Neural-network predictions for materials that may not exist (not calculations):

ML-DFT (r2SCAN) predicts that Ba₁₀Te₂SO₁₁ (P1̄) (calculated at 300 K) has an isotopically pure lattice thermal conductivity of 0.9 W/(m K).
ML-DFT (r2SCAN) predicts that the MoAl₅/In₂AsP(110) metal-semiconductor junction has a γ_int of 1.0 J/m2.
ML-DFT (r2SCAN) gives Ca₄NF₅ (Immm) an estimated VBM–CBM gap of 2.7 eV.
ML-DFT (r2SCAN) gives AgBiPdFe6 (R3) an estimated VBM–CBM gap of 0.0 eV.
ML-r2SCAN+rVV10 with HSE06 band edges gives ruthenium(0001) on top of rutile-type magnesium fluoride (101) a Schottky barrier Φ_n of 3.4 eV.
ML-r2SCAN+U gives the Co–Na exchange defect in NaCoPO₄ (C2/m) (charge: 0) an energy required to interchange two atoms on nearby lattice sites of 1.1 eV.
ML-DFT (r2SCAN) predicts that LuNi₂B₂C (I4/mmm) has a plasma frequency of 4.8 eV.
ML-r2SCAN+D3 predicts that amorphous As₂₄Ge₁₀Sb₁₀Se₁₅Te₄₁ (remark: a learned potential made the glass) has a per-atom formation energy of 0.0 eV/atom.